Surrogate-model predictions

Q: What does ML-estimated r²SCAN give for Va_Cd-mediated Hf_Cd diffusion in cadmium telluride (CdTe) (charge state 0)?
A: The migration barrier is 1.31 eV.

Q: What does estimated HSE06 give for the complex formed by Zr replacing W and a vacant W site (Zr_W–Va_W) in 2H-tungsten disulfide [P6_3/mmc]?
A: The pair binding energy for neutral pair from neutral constituents (isolated defects minus complex) is 1.12 eV.